| compound | space group | case | method | isotopically pure lattice thermal conductivity [W/(m K)] |
|---|---|---|---|---|
| RhZnTeO6 | P-31c | at 300 K | ML-r²SCAN+U | 7.1 |